Surrogate-model predictions:

We ran ML-DFT-r2SCAN on a cubic Cr$_{2}$SbV(221) slab [Fm$\bar{3}$m] and found that its surface energy γ is 1.4 J m⁻².

When the (0001) face of rhombohedral Sc$_{3}$InS$_{6}$ (scandium indium sulfide) [R3] is calculated with ML-DFT-r2SCAN, the surface energy γ is 0.4 J m⁻².